Neither calculated nor measured, every value below is a machine-learned model's estimate of what the named method would find. Some random noise has been added.

The predicted relaxed work of adhesion for Na(110) on B-ended TiB2(0001) (aluminium diboride structure) with 7.0 atoms of H per square nanometre where the two meet (remark: not checked against measurements), using ML-predicted r2SCAN, is about 1.3 J/m2.
The ML-predicted r2SCAN+rVV10 work of separation (relaxed, with the impurity staying on whichever surface gives the lower energy) for Ag(001) on WO2(111) (tugarinovite structure) with B at 8.2 atoms per nm² where the two meet (remark: this method has passed no lab check, and failed one on pairs that react) is about 1.3 J/m2.
We report the ML-predicted r2SCAN+rVV10 relaxed interfacial work of separation for the Pd(111)-on-sinoite-type Si2N2O(110) interface carrying B at an areal density of 3.0 nm^-2 (remark: this method failed its lab check) as about 2.4 J/m².
Density functional theory with ML-predicted r2SCAN+rVV10 puts the relaxed separation energy per unit area for the interface between Cr(110) and MnP-type NiGe(210) containing 8.0 H atoms per square nanometre (remark: this method has passed no lab check, and failed one on pairs that react) at 2.25 J/m2.
For Ag(111) deposited over 11.9 atoms of C per square nanometre on TiN(110) (rock salt structure) (remark: not checked against measurements), ML-predicted r2SCAN gives the relaxed interfacial work of separation as 0.5 J/m2.
With ML-predicted r2SCAN, the relaxed film-substrate work of separation for B-ended TaB2(0001) (aluminium diboride structure) covered first with 10.4 atoms/nm² of O and then with Ag(111) (remark: not checked against measurements) is 0.93 J/m².
ML-predicted r2SCAN | K-ended KMgF3(001) (cubic perovskite structure) coated with NiAl(110), with C at 1/3 monolayer coverage at the boundary (remark: not checked against measurements) | relaxed separation work (lower of the values for leaving the impurity on the film or on the substrate) | 0.55 J/m2
Applied to the Cu(111)/β-YF3-type YF3(010) interface with 10.8 atoms/nm² of Ti (remark: this method failed a lab check: a work of adhesion's change between two substrates), ML-predicted r2SCAN+rVV10 gives the relaxed work of separation as 1.3 J/m².
For the Ir(001)/rutile-type IrO2(101) stack with B impurities at 3.4e14 cm⁻² between the layers (remark: not checked against measurements), ML-predicted r2SCAN gives the impurity-modified work of separation as 1.92 J/m².
With the ML-predicted r2SCAN+rVV10 functional, the work of separation after relaxation for Sn(100) deposited over F impurities at 1.3e15 cm⁻² on RuB2(210) (ruthenium diboride structure) (remark: this method has passed no lab check, and failed one on pairs that react) works out to 1.0 J/m².
The ML-predicted r2SCAN+rVV10 result for the relaxed separation work of the In(101)/ZrO2(111) (baddeleyite structure) stack with 1.19 ML of B between the layers (remark: this method failed a lab check: a work of adhesion's change between two substrates) is about 0.9 J/m2.
